Estimated by a model fitted to DFT

S_O–Ni_i in monoclinic hafnium dioxide in P21/c was studied in ML-estimated DFT-HSE06 (remark: shallow levels aren't counted), where its (2+/4+) thermodynamic transition level above the valence band edge equals 1.53 eV.